Estimates for ideal, clean interfaces

| crystal | method | remark | work of separation [J/m²] |
|---|---|---|---|
| C-terminated Ti3AlC(111) covered by Sr(001) | ML-r²SCAN+rVV10 | this method has passed no lab check, and failed one on pairs that react | 2.2 |
| film of cubic Ge(111) on tetragonal AgInS2(110) | ML-r²SCAN+rVV10 | - | 1.1 |
| film of tetragonal Hf5Te4(110) on CsCl-type NdCd(100) | ML-r²SCAN+rVV10 | - | 1.6 |
| R-3m PdCoO2(01-12) on I4/mmm Pt2Si(100) | ML-r²SCAN+rVV10 | - | 2 |
| film of trigonal TiSe2(0001) on A15 Nb3Te(111) | ML-r²SCAN+rVV10 | - | 2.2 |
| Fm-3m Al(100) on Fm-3m CsF(100) | ML-r²SCAN+rVV10 | this method failed a lab check: work of separation | 0.3 |
| ScN(001) covered by CuZn(110) | ML-r²SCAN+rVV10 | this method failed its lab check | 1.2 |
| F-43m BeTe(110) on Fddd RuAl2(001) | ML-r²SCAN+rVV10 | - | 1.1 |
| P63/mmc AlTi4N3(0001) on P21212 Pd7Se4(100) | ML-r²SCAN+rVV10 | - | 4.2 |
| film of monoclinic Cu2SiSe3(010) on monoclinic Zn2V2O7(021) | ML-r²SCAN+rVV10 | - | 1 |
| film of CsCl-type TmTl(100) on cubic Ir(111) | ML-r²SCAN+rVV10 | - | 4.4 |
| film of orthorhombic BaPd(010) on tetragonal PdHg(110) | ML-r²SCAN+rVV10 | - | 1.4 |